tetragonal barium gallate in I4<sub>1</sub>/a
functional: ML-r2SCAN shifted to the HSE06 gap
optical anisotropy Δn (589 nm): 0.021

triclinic As3 Ga3 Pb1 S21 Tl6 in P-1
functional: ML-r2SCAN+rVV10 shifted to the HSE06 gap
optical anisotropy Δn (589 nm): 0.15

orthorhombic Ca3 Ge1 Sb4 in Pnma
functional: ML-r2SCAN+rVV10 shifted to the HSE06 gap
optical anisotropy Δn (589 nm): 1.0

triclinic Cl8 Ge2 Rb1 Y1 in P-1
functional: ML-r2SCAN+rVV10 shifted to the HSE06 gap
optical anisotropy Δn (589 nm): 0.12

CsLaSeS in R3m
functional: ML-r2SCAN+rVV10 shifted to the HSE06 gap
optical anisotropy Δn (589 nm): 0.10

rhombohedral Co2 Fe3 O24 V6 W1 in R3
functional: ML-r2SCAN+U shifted to the HSE06 gap
optical anisotropy Δn (589 nm): 0.11

orthorhombic Ba1 Ni3 O4 in Ama2
functional: ML-r2SCAN+U shifted to the HSE06 gap
optical anisotropy Δn (589 nm): 0.16

rhombohedral Al3 Cs2 F12 Fr1 in R-3m
functional: ML-r2SCAN shifted to the HSE06 gap
optical anisotropy Δn (589 nm): 0.004

CuCa3F8 in Cm
functional: ML-r2SCAN shifted to the HSE06 gap
optical anisotropy Δn (589 nm): 0.03

NaMnScO4 in Pnma
functional: ML-r2SCAN+U shifted to the HSE06 gap
optical anisotropy Δn (589 nm): 0.15

monoclinic La1 Na2 P2 S7 in C2/c
functional: ML-r2SCAN shifted to the HSE06 gap with spin–orbit coupling
optical anisotropy Δn (589 nm): 0.11

CaMnFe10O3F21 in Pna21
functional: ML-r2SCAN+U shifted to the HSE06 gap
optical anisotropy Δn (589 nm): 0.07

RbFe3(SO4)2(OH)6 in R-3m
functional: ML-r2SCAN+U shifted to the HSE06 gap
optical anisotropy Δn (589 nm): 0.06

VIn2SnF9 in P-6m2
functional: ML-r2SCAN+rVV10 shifted to the HSE06 gap
optical anisotropy Δn (589 nm): 0.08

Na2BiInSe4 in P2/c
functional: ML-r2SCAN shifted to the HSE06 gap
optical anisotropy Δn (589 nm): 0.4

Cs2Mn3Sb4W3O24 in R-3m
functional: ML-r2SCAN+U shifted to the HSE06 gap
optical anisotropy Δn (589 nm): 0.12